Machine-learning estimates for possibly hypothetical materials

* MgTi$_2$Fe$_3$ [P-3m1]: ML-r2SCAN atomic volume 14 Å3/atom
* Sc$_2$WP$_2$ [P4/mbm]: ML-PBEsol atomic volume 16 Å3/atom
* Au$_6$GaAl [I4/mmm]: ML-r2SCAN atomic volume 17 Å3/atom
* triclinic Al1 Br2 I2 Zr1 [P-1, no. 2]: ML-r²SCAN+D4 atomic volume 36 Å3/atom